# Machine-learning estimates for materials that may not exist (not simulated directly)

When Ima2 Ba2In2O5(100) on F-43m SiC(110) is calculated with ML-r²SCAN+rVV10 with HSE06 band edges, the valence offset (film less substrate) is 0.28 eV.
When P3121 BeF2(10-11) on I-42d CuGaS2(110) is calculated with ML-r²SCAN+rVV10 with HSE06 band edges, the valence offset (film less substrate) is -6.24 eV.
When P63mc BeO(11-20) on I4/mcm Ba3SiO5(001) is calculated with ML-r²SCAN+rVV10 with HSE06 band edges, the valence offset (film less substrate) is -3.38 eV.
We ran ML-r²SCAN+rVV10 with HSE06 band edges on I4/mmm SrO2(001) on Pcca BiGaO3(100), coincidence cell 2 and found that its valence offset (film less substrate) is 0.12 eV.
We ran ML-r²SCAN+rVV10 with HSE06 band edges on P63mc CdS(10-10) on R-3m NaScO2(0001) and found that its valence offset (film less substrate) is -1.02 eV.
When P63mc GaN(11-20) on Pnma GeSe(001) is calculated with ML-r²SCAN+rVV10 with HSE06 band edges, the valence offset (film less substrate) is -1.43 eV.
We ran ML-r²SCAN+rVV10 with HSE06 band edges on Fm-3m SrS(100) on P63/mmc SrIn2P2(0001) and found that its valence offset (film less substrate) is -2.25 eV.
We ran ML-r²SCAN+rVV10 with HSE06 band edges on Pnma SrCaSn(100) on Pnma Sb2Se3(100) and found that its valence offset (film less substrate) is 1.05 eV.
We ran ML-r²SCAN+rVV10 with HSE06 band edges on Cmme Pb2OClF(010) on Cmcm MgTi2O5(110) and found that its valence offset (film less substrate) is 0.60 eV.
We ran ML-r²SCAN+rVV10 with HSE06 band edges on P-4m2 CdZnTe2(001) [zincblende (100)] on Imma Zn2SnO4(001) [spinel (100)] and found that its valence offset (film less substrate) is 2.10 eV.
When Pca21 HfO2(100) on P63mc AlN(11-20) is calculated with ML-r²SCAN+rVV10 with HSE06 band edges, the valence offset (film less substrate) is -1.02 eV.
When Fm-3m LuN(100) on I4/mmm Sr3Ti2O7(001) is calculated with ML-r²SCAN+rVV10 with HSE06 band edges, the valence offset (film less substrate) is 2.35 eV.
We ran ML-r²SCAN+rVV10 with HSE06 band edges on Fd-3m La2Zr2O7(110) on Fd-3m MgAl2O4(110) and found that its valence offset (film less substrate) is 0.67 eV.
When Pnma NaMgF3(101) on R-3m RbLaSe2(10-14) is calculated with ML-r²SCAN+rVV10 with HSE06 band edges, the valence offset (film less substrate) is -4.92 eV.
We ran ML-r²SCAN+rVV10 with HSE06 band edges on R-3m RbDyS2(0001) on P-3m1 SrMg2N2(0001) (remark: 4f levels left out) and found that its valence offset (film less substrate) is 1.37 eV.
We ran ML-r²SCAN+rVV10 with HSE06 band edges on Pnma LaScO3(001) on I41/amd LuPO4(100) and found that its valence offset (film less substrate) is 1.16 eV.
When P42/mnm MgF2(110) on P-3m1 CaMg2As2(0001) is calculated with ML-r²SCAN+rVV10 with HSE06 band edges, the valence offset (film less substrate) is -6.97 eV.
We ran ML-r²SCAN+rVV10 with HSE06 band edges on Fm-3m BaS(100) on R-3m AgInO2(01-12) and found that its valence offset (film less substrate) is 0.20 eV.
When I-4 ZnAl2Te4(100) on P212121 BaSiO3(001) is calculated with ML-r²SCAN+rVV10 with HSE06 band edges, the valence offset (film less substrate) is 0.40 eV.
We ran ML-r²SCAN+rVV10 with HSE06 band edges on P42/mnm TiO2(100) on I-4 ZnIn2Se4(100) and found that its valence offset (film less substrate) is -1.79 eV.
We ran ML-r²SCAN+rVV10 with HSE06 band edges on P41212 TeO2(101) on R-3c PrAlO3(0001) (remark: 4f levels left out) and found that its valence offset (film less substrate) is 0.51 eV.
When I4/mmm KrF2(101) on I4/mcm Ba3TiS5(001) is calculated with ML-r²SCAN+rVV10 with HSE06 band edges, the valence offset (film less substrate) is -2.90 eV.
When Fm-3m NaCl(100) on Cmc21 Ag2GeS3(100) is calculated with ML-r²SCAN+rVV10 with HSE06 band edges, the valence offset (film less substrate) is -1.80 eV.
When P4/nmm CaHCl(001) on I-42d CuPN2(110) is calculated with ML-r²SCAN+rVV10 with HSE06 band edges, the valence offset (film less substrate) is -1.26 eV.
We ran ML-r²SCAN+rVV10 with HSE06 band edges on F-43m InP(111)B on P-3m1 MgAl2C2(0001) and found that its valence offset (film less substrate) is -0.30 eV.
We ran ML-r²SCAN+rVV10 with HSE06 band edges on P3121 BaZnO2(01-12) on F-43m BN(110) and found that its valence offset (film less substrate) is -0.21 eV.
We ran ML-r²SCAN+rVV10 with HSE06 band edges on R-3m NaScO2(0001) on Pbcn MgNb2O6(100) and found that its valence offset (film less substrate) is 1.19 eV.
When Pnma SrCaSi(001) on Pm-3m BaSnO3(100) is calculated with ML-r²SCAN+rVV10 with HSE06 band edges, the valence offset (film less substrate) is 3.24 eV.
We ran ML-r²SCAN+rVV10 with HSE06 band edges on Cc Cu2SnS3(010) on Fm-3m LiI(111) and found that its valence offset (film less substrate) is 0.70 eV.
We ran ML-r²SCAN+rVV10 with HSE06 band edges on Ama2 Sr2GeSe4(100) on Pnma LaAsTe(101) and found that its valence offset (film less substrate) is -1.54 eV.
When Fm-3m NaBr(100) on P-3m1 SrZn2P2(0001) is calculated with ML-r²SCAN+rVV10 with HSE06 band edges, the valence offset (film less substrate) is -2.74 eV.
We ran ML-r²SCAN+rVV10 with HSE06 band edges on Fm-3m Cs2PtCl6(100) on P-3m1 Ba5Nb4O15(0001) and found that its valence offset (film less substrate) is -0.31 eV.